the fcc nickel (110)/hexagonal SrAgP (10-12) interface was studied in ML-r2SCAN+rVV10 with HSE06 band edges (remark: this method failed a lab check), where its electron barrier equals 0.74 eV.

Pm-3m TmTl(110) on Pnma Ca2SiO4(100), fit 2 was studied in ML-r2SCAN+rVV10 with HSE06 band edges (remark: this method failed a lab check; 4f levels left out), where its electron barrier equals 1.02 eV.

P4/nmm ZrSiSe(001) on Fm-3m BaO(100) was studied in ML-r2SCAN+rVV10 with HSE06 band edges (remark: this method failed a lab check), where its electron barrier equals 2.56 eV.

Within ML-r2SCAN+rVV10 with HSE06 band edges, the AlB2-type yttrium disilicide (10-11)/hexagonal CaIn2P2 (0001) interface (remark: this method failed a lab check) is found to have an electron barrier of 1.10 eV.